These calculated values have been blurred a little, so none is exact

1. fluorite CaF2, La_Ca-La_Ca pair: approximate HSE06 (remark: the host may rearrange around La_Ca–La_Ca(-1); the host may rearrange around La_Ca–La_Ca(-2)) -1/-2 charge-state transition energy above the VBM 9.25 eV
2. monoclinic ZrO2, Sc occupying one Zr site paired with Ge on the Zr sublattice at nearest-neighbour distance: approximate HSE06 neutral-state association energy 0.47 eV
3. α-Al2O3 (space group R-3c), Zn-on-Al substitution as a nearest neighbour of the Ca-on-Al substitution: approximate HSE06 binding energy (positive if they attract) (Fermi level at the conduction band's bottom) 0 eV
4. Si2N2O (space group Cmc21), potassium migration by the interstitial mechanism, orthorhombic, charge +1: approximate r2SCAN migration barrier (along [0 0 1]) 1.02 eV
5. wurtzite AlN, complex of a C_N substitution and a H_i interstitial: approximate HSE06 complex binding energy for total charge -2 -0.61 eV
6. monoclinic HfO2 (space group P21/c), Sc at a Hf site paired with W substituting for Hf: approximate HSE06 transition level below conduction band (+1/0) 3.27 eV
7. diamond cubic Si (space group Fd-3m), oxygen interstitial beside an aluminum atom occupying a silicon site: approximate HSE06 binding energy (positive if they attract) (Al_Si(-1) + O_i(0) → Al_Si–O_i(-1)) 0.01 eV
8. bixbyite Y2O3, substitutional Hf on the Y site immediately neighbouring one Hf atom in place of a host Y atom: approximate HSE06 association energy for Hf_Y(-1) + Hf_Y(0) → Hf_Y–Hf_Y(-1) 0.73 eV